Compound & Theory & Remark & Result \\
\hline
Sn/Si$_{0.625}$Ge$_{0.34375}$Sn$_{0.03125}$ interface grown on Si$_{0.25}$Ge$_{0.75}$(001) & ML-HSE06 + SOC & this method failed a lab check & ΔE$_c$ (Si$_{0.625}$Ge$_{0.34375}$Sn$_{0.03125}$ relative to Sn) -0.28 eV \\
Al0.8125Ga0.1875N/In0.1875Al0.1875Ga0.625N on AlN(0001) & ML-HSE06 + SOC & this method failed a lab check & ΔE$_c$ (In$_{0.1875}$Al$_{0.1875}$Ga$_{0.625}$N relative to Al$_{0.8125}$Ga$_{0.1875}$N) -1.42 eV \\
In$_{0.0625}$Al$_{0.25}$Ga$_{0.6875}$As$_{0.125}$P$_{0.875}$/Al$_{0.5625}$Ga$_{0.4375}$As interface grown on GaAs(001) & ML-HSE06 + SOC & this method failed a lab check & ΔE$_c$ (Al$_{0.5625}$Ga$_{0.4375}$As relative to In$_{0.0625}$Al$_{0.25}$Ga$_{0.6875}$As$_{0.125}$P$_{0.875}$) 0.26 eV \\
AlAs0.125Sb0.875/In0.5Ga0.5As0.5625P0.4375 on InAs(110) & ML-HSE06 + SOC & this method failed a lab check & ΔE$_c$ (In$_{0.5}$Ga$_{0.5}$As$_{0.5625}$P$_{0.4375}$ relative to AlAs$_{0.125}$Sb$_{0.875}$) -1.23 eV \\